Approximate values from a learned model for materials that may not exist (not calculations).

| compound | space group | system | theory | remark | result |
|---|---|---|---|---|---|
| amorphous silicon aluminum oxide (Al/(Si+Al) = 0.5) | - | - | ML-r²SCAN+rVV10 | a learned potential made the glass | formation energy -3.05 eV per atom |
| amorphous indium silicon tin oxide (Si/(In+Si+Sn) = 0.11, Sn/(In+Si+Sn) = 0.08) | - | - | ML-r²SCAN+rVV10 | a learned potential made the glass | mass density (ρ) 6.41 g cm⁻³ |
| SrGe4O6 | P4/mmm | V_{Ge}^{0}, under germanium-rich conditions | ML-r2SCAN | - | ΔEf 1.17 eV |
| Fe6H | P4/mmm | - | ML-r2SCAN | - | estimated bandgap energy 0.00 eV |
| Mg2Ir3Sn | P6_3/mmc | - | ML-r2SCAN | - | estimated bandgap energy 0.00 eV |
| β-Ga1.75Al0.25O3–β-Ga1.5In0.5O3 heterointerface, coherently strained to (001)-oriented β-Al0.5In0.5GaO3 | - | - | an ML model of a dielectric-dependent hybrid with spin–orbit coupling | this method failed a lab check | conduction-band edge of the second layer above that of the first layer -0.38 eV |
| SrCa7Se16O40 | P-1 | - | ML-HSE06+D3 | - | estimated bandgap energy 4.96 eV |
| Ni(BF4)F | P-1 | - | ML-HSE06 | - | electronic dielectric constant 2.03 |
| a-Ge–Sb–Te–S (10 at.% Ge, 11 at.% Sb, 73 at.% Te and 6 at.% S) | - | - | an ML model of a learned potential | - | mass density (ρ) 5.55 g cm⁻³ |
| ZrSc2Ru | P4/mmm | - | ML-r2SCAN | - | plasma frequency ωp 4.40 eV |
| Al3V3CuNi20Os | R-3m | - | ML-r2SCAN | - | E_form -0.24 eV per atom |
| NiInSn | F-43m | - | ML-r2SCAN | - | bulk elastic modulus 95 GPa |
| Ba2ZnSbP | P2_1/m | - | ML-r²SCAN and r²SCAN+rVV10 | - | electronic dielectric constant 9.1 |
| Zr3SiO8 (101) | I-42m | - | ML-r2SCAN | - | ionization potential (IP) 6.57 eV |
| KBaHfTaO6 (001) | P4/nmm | - | ML-r2SCAN | - | ionization potential (IP) 4.28 eV |
| Ru6Au (130) | Cmcm | - | ML-r2SCAN | - | work function Φ 4.85 eV |
| Be2ZnGa3B3O12 | Pnma | - | ML-r2SCAN | - | E_form -2.40 eV per atom |
| Al0.4375In0.5625P–ZnS0.6875Se0.25Te0.0625 heterointerface, coherently strained to (001)-oriented InP | - | - | ML-HSE06 with spin–orbit coupling | this method failed a lab check | valence-band edge of the first layer above that of the second layer 0.14 eV |
| SnMnTe3 | P2_1/m | - | ML-r2SCAN | - | bulk elastic modulus 27.7 GPa |
| BaAg3As2PO10 | C2/m | - | ML-r2SCAN | - | εs 10.2 |
| bilayer BiOI | - | - | ML-r²SCAN+rVV10 | this method failed a lab check | interlayer separation energy 0.270 J/m^2 |
| Ru3V deposited on amorphous ZrO2, with 7 O/nm² at the interface | - | - | ML-r2SCAN | a learned potential made the glass; this method failed a lab check | effective work function 4.94 eV |
| Tb2YAg9Br18 | P2_1 | - | ML-r²SCAN+rVV10 | 4f levels left out | estimated bandgap energy 2.36 eV |
| orthorhombic Ba2SiP4 | - | - | ML-r²SCAN+rVV10 | - | electron effective mass 0.69 m0 |
| NaGa5 | P6/mmm | - | ML-r2SCAN | - | bulk elastic modulus 45.8 GPa |
| Ti | P63/mmc | dilute Fe solute | ML-r2SCAN | - | solution energy relative to the elemental solute 0.63 eV |
| a-Ge–Sb–Te (34 at.% Ge, 25 at.% Sb and 41 at.% Te) | - | - | ML-r2SCAN | a learned potential made the glass | static relative permittivity εr 37.4 |
| Sr2InAsO6 | P2_1/c | - | ML-HSE06 | - | estimated bandgap energy 3.06 eV |
| Ta3WC3 (0001) | R3m | - | ML-r2SCAN | - | work function Φ 4.85 eV |
| Sb2AlO5 | Pbca | vanadium at the aluminum position | an ML model of the study of a defect (r²SCAN, against HSE06's band edges) | further charges may be stable | defect formation energy at mid-gap under the most favorable growth conditions 0.53 eV |
| Ba3BN3 (116) | P4/mmm | from the bulk band edges | ML-r2SCAN | - | ionization potential (IP) 1.72 eV |
| Fe2B (001) (I4/mcm)/InNbO4 (11-1) (P2/c) stack | - | - | ML-r²SCAN+rVV10 | this method failed a lab check | work of interfacial separation 1.95 J/m^2 |